Compound & Symmetry & Theory & Remark & Maximum zone-center phonon frequency (no LO-TO splitting) [1/cm] \\
\hline
triclinic H2 O9 Se4 & No. 2 & ML-r²SCAN & without LO-TO splitting & 3261 \\